Surrogate-model predictions

polar orthorhombic HfO2, single F interstitial next to N on the O sublattice | estimated HSE06 (remark: shallow levels aren't counted) | position of the +4/+3 level above the VBM 1.19 eV
4H-silicon carbide (P6₃mc), defect pair of Ti on the Si site and vanadium on the Si site | surrogate HSE06 hybrid DFT (remark: shallow levels aren't counted) | charge-state transition level (+1/0) under the CBM 2.08 eV
α-Al2O3 (R-3c), interstitial Fe next to interstitial O | ML-estimated HSE06 | binding energy with the Fermi level at mid-gap 1.52 eV